Estimated by a model fitted to DFT

Rh(100) on a FeNi(001) substrate by ML-estimated r2SCAN+rVV10 => work of separation per unit area 5.57 J/m²
Pnma MoGe2(100) on Fd-3m YRh2(111) by ML-estimated r2SCAN+rVV10 => work of separation per unit area 3.32 J/m²
MnSb(10-10) on a cubic BN(110) substrate by ML-estimated r2SCAN+rVV10 (remark: this method failed a lab check: work of separation) => work of separation per unit area 0.38 J/m²
I4/m Nb5Te4(100) on I-42m Zr3GeO8(101) by ML-estimated r2SCAN+rVV10 (remark: this method failed a lab check: work of separation) => work of separation per unit area 0.83 J/m²
AuSn(10-10) on a BaS(100) substrate by ML-estimated r2SCAN+rVV10 (remark: this method failed a lab check: work of separation) => work of separation per unit area 0.69 J/m²
F-43m AlSb(111)A on I4/mcm TlInTe2(100) by ML-estimated r2SCAN+rVV10 => work of separation per unit area 0.5 J/m²
V3S(110) on a NbB(010) substrate by ML-estimated r2SCAN+rVV10 => work of separation per unit area 5.02 J/m²
LaSn3(110) on a PrPt2(111) substrate by ML-estimated r2SCAN+rVV10 => work of separation per unit area 2.67 J/m²
InBi(001) on a rhombohedral Ga2O3(10-11) substrate by ML-estimated r2SCAN+rVV10 (remark: this method failed a lab check: work of separation) => work of separation per unit area 0.61 J/m²
ScSi(111) on a Ta(110) substrate by ML-estimated r2SCAN+rVV10 => work of separation per unit area 3.73 J/m²
CoSn(20-21) on a TmTl(110) substrate by ML-estimated r2SCAN+rVV10 => work of separation per unit area 2.2 J/m²
HfW2(110) on a BP(110) substrate by ML-estimated r2SCAN+rVV10 (remark: this method failed a lab check: work of separation) => work of separation per unit area 4.29 J/m²